Estimates for ideal, clean interfaces

| Crystal | Theory | Ideal work of separation [J/m2] |
|---|---|---|
| AlInN2(010) [wurtzite (10-10)]/TiO2(101) (I41/amd) stack | ML-predicted r2SCAN+rVV10 | 1.9 |